Estimated by a model fitted to DFT

crystal	theory	remark	work of separation [J/m^2]
Pm-3m TmIn3 (100) on an I4/mmm Ca4Bi2O (001) substrate	surrogate r2SCAN+rVV10	this method failed a lab check: work of separation	1.2
P21/c MoO2 (10-1) on a P63/mmc Co (0001) substrate	surrogate r2SCAN+rVV10	-	2.1
Pm-3m HoTl (110) on a R-3m CsICl2 (11-20) substrate	surrogate r2SCAN+rVV10	this method failed a lab check: work of separation	1.5
R-3m Pt2Te3(0001) on Pm-3m ScAl3(111)	surrogate r2SCAN+rVV10	-	1
Pm-3m TiRe (110) on a R-3m KYS2 (10-14) substrate	surrogate r2SCAN+rVV10	this method failed a lab check: work of separation	1.5
I-42d AgAlSe2 (101) on a F-43m TmNiSb (100) substrate	surrogate r2SCAN+rVV10	-	1.4
I41/amd WB (001) on a Fm-3m SrS (100) substrate	surrogate r2SCAN+rVV10	this method failed a lab check: work of separation	1.1
P6/mmm ZrB2(10-11) on P-4m2 Ga2AsP(100) [zincblende (110)]	surrogate r2SCAN+rVV10	this method failed a lab check: work of separation	1.9
P63/mmc Os (0001) on a R-3m TlSbTe2 (10-14) substrate	surrogate r2SCAN+rVV10	this method failed a lab check: work of separation	2.2
R32 Ni3Se2 (10-11) on a Fm-3m GeTe (100) substrate	surrogate r2SCAN+rVV10	this method failed a lab check: work of separation	1
I4/mcm Ni2B (211) on a Pnma Co2Si (100) substrate	surrogate r2SCAN+rVV10	-	5.2
I4/mmm HfH2 (101) on a C2/c CaAl4O7 (100) substrate	surrogate r2SCAN+rVV10	this method failed a lab check: work of separation	0.9
Cmcm TiSi2(010) on P4/nmm SmSF(001)	surrogate r2SCAN+rVV10	this method failed a lab check: work of separation	1.7
Pd (111)/Mg-terminated MgB2 (0001) (aluminium diboride type) interface	surrogate r2SCAN+rVV10	this method has passed no lab check, and failed one on pairs that react	4
P6/mmm ThNi2 (10-10) on a P63/mmc Be (10-11) substrate	surrogate r2SCAN+rVV10	-	4.3
Pm-3m SrZrO3 (100) on an I4/m Ba2CaWO6 (001) substrate	surrogate r2SCAN+rVV10	-	2.7
I41md NbP(001) on P6322 Ni3N(0001)	surrogate r2SCAN+rVV10	-	4.8
Fm-3m Al(111) on Pm-3m YPd3(100)	surrogate r2SCAN+rVV10	-	4
Fm-3m Li2S (110) on a Pnma LaCrO3 (100) substrate	surrogate r2SCAN+rVV10	-	1.7
Cmce Ga (001) on an I4/mmm Ca4As2O (101) substrate	surrogate r2SCAN+rVV10	this method failed a lab check: work of separation	1.2
P4/mmm FePt(101) on P6422 TaSi2(10-11)	surrogate r2SCAN+rVV10	-	3.7
Pm-3n Nb3Ge(111) on P6/mmm MgB2(10-10)	surrogate r2SCAN+rVV10	-	6.5
Fm-3m YN (100) on a Pnma GeS (100) substrate	surrogate r2SCAN+rVV10	-	0.8
P-6m2 WN (10-10) on an I41/amd Sn (100) substrate	surrogate r2SCAN+rVV10	-	0.8
P4/nmm ZrS (001) on a Fm-3m Ag (100) substrate	surrogate r2SCAN+rVV10	-	1
Fddd TiSi2(010) on Cmc21 Ag5SbS4(110)	surrogate r2SCAN+rVV10	this method failed a lab check: work of separation	1.6
Fm-3m DyH2 (111) on a Fm-3m Co (111) substrate	surrogate r2SCAN+rVV10	-	2.5
I4/mcm Hf2Ge (101) on a Pnma MoO3 (100) substrate	surrogate r2SCAN+rVV10	this method failed a lab check: work of separation	3.3
Fddd RuGa2 (001) on a P42/nmc HfO2 (101) substrate	surrogate r2SCAN+rVV10	-	1.1
Pmmn RuB2 (110) on a Pn-3m Ag2O (110) substrate	surrogate r2SCAN+rVV10	this method failed a lab check: work of separation	3.1
Pm-3m SrTl (110) on a Pmmn Ag3Sn (100) substrate	surrogate r2SCAN+rVV10	-	1.5
Cd (0001)/ZrO2 (−111) (baddeleyite structure) interface	surrogate r2SCAN+rVV10	this method failed a lab check: a work of adhesion's change between two substrates	0.5